Estimated by a model fitted to DFT

4H-SiC (P63mc), arsenic-cobalt pair (As_Si–Co_i); ML-estimated HSE06; binding energy of the complex for As_Si (q = +1) + Co_i (q = +1) ⇌ (As_Si–Co_i) (q = +2) (energy cost of separating the pair) -0.56 eV